Estimates for ideal, clean interfaces

1. NiSi(011) [Pnma]/LiPd(10-11) [P-6m2] junction: ML-estimated r²SCAN+rVV10 work of separation 2.67 J m-2
2. Nb(110) coating on MgTiO3(0001) (ilmenite type): ML-estimated r²SCAN+rVV10 (remark: this method failed a lab check: a work of adhesion's change between two substrates) work of separation 1.73 J m-2
3. LaMg(110) [Pm-3m]/Sr2NI(0001) [R-3m] junction: ML-estimated r²SCAN+rVV10 (remark: this method failed a lab check: work of separation) work of separation 0.42 J m-2
4. C2/m TaSb2(10-1) on R-3m LaCuO2(01-12): ML-estimated r²SCAN+rVV10 (remark: this method failed a lab check: work of separation) work of separation 0.62 J m-2
5. Fe(111) [Im-3m]/TaN(10-10) [P-62m] junction: ML-estimated r²SCAN+rVV10 work of separation 3.92 J m-2
6. MgB2(10-11) [P6/mmm]/OsAl2(001) [I4/mmm] junction: ML-estimated r²SCAN+rVV10 (remark: this method failed a lab check: work of separation) work of separation 2.32 J m-2
7. Fdd2 Y3Ge5(001) on Pm-3m SrTiO3(100): ML-estimated r²SCAN+rVV10 (remark: this method failed a lab check: work of separation) work of separation 1.13 J m-2
8. R-3m Ca2Pt3O8(0001) on Fm-3m ZrO2(111): ML-estimated r²SCAN+rVV10 work of separation 0.64 J m-2
9. Y(0001) coating on PbF2(111) (fluorite type): ML-estimated r²SCAN+rVV10 (remark: this method failed a lab check: a work of adhesion's change between two substrates) work of separation 2.69 J m-2
10. SrHfO3(010) [Pnma]/GeO2(100) [P42/mnm] junction: ML-estimated r²SCAN+rVV10 work of separation 1.34 J m-2
11. TiB(001) [Pnma]/Cu(110) [Fm-3m] junction: ML-estimated r²SCAN+rVV10 work of separation 3.66 J m-2
12. CdF2(111) [Fm-3m]/YOF(0001) [R-3m] junction: ML-estimated r²SCAN+rVV10 work of separation 1.32 J m-2